Estimates, from a fitted model

For each compound: ML-estimated melting point [K]; ML-estimated enthalpy of formation from the elements [eV/atom]; ML-estimated elastic modulus [GPa]; ML-estimated shear modulus [GPa]
MnPr 1144 -0.04 48 18.6
AsSeCl3 322 -0.56 15 5.7
Na1.71K0.29 362 0.01 4.6 1.97
IrSiSe4 1268 -0.50 70 28.0
Cs10MnV3O16 1075 -2.2 30 11.2
Al2Eu2GeSe7 1289 -1.4 50 19.8
Ta2.2P1.8 2329 -0.9 270 104
NaH4F5 314 -2.0 21 8.3
W2Al6Zr11 1759 -0.38 150 59
PrScRb6Cl12 982 -2.4 21 8.1
Co3SbI12 543 -0.26 17 6.7
Lu2Hf2Cd2Au 1501 -0.43 110 42.0
Pt2Sb (space group Pn-3m) 1478 -0.35 100 35.5
Si0.89Ge0.11 1468 -0.05 150 61
Sn4Gd 1014 -0.45 63 24.0
Dy2Se3 1923 -2.1 80 32.8
PdNa 981 -0.16 60 23.3
Ca2BaAs2 1764 -1.3 56 22.8
Cs2MgSi5S12 (space group Ia-3d) 1036 -1.1 32 12.6
I6N6 346 0.57 16 6.3
NaAsCSe 643 -0.07 19 7.3
InSb3I3Cl15 424 -0.8 13 5.1
GaPtNi 1283 -0.50 160 58
ZrSe3O8 (space group Ia-3, cubic) 924 -1.6 54 22.8
Hg2Pr2O7 1372 -2.0 90 34.6
ClCs0.76K0.24 892 -2.3 23 9.1
CaK6Cl8 958 -2.4 24 9.7
VH5 414 0.07 46 18.8
IrTiGe 1890 -0.78 220 82
Pd4Zr3 1554 -0.76 100 32.4
In5Li6K9F30 1204 -3.0 58 24.0
ErRbS2O8 1167 -2.4 55 22.6